ML estimates for real and hypothetical materials (not calculations)

With ML-r²SCAN, we obtain for PdHoZr (#74) an ε′(633 nm) of -4.6.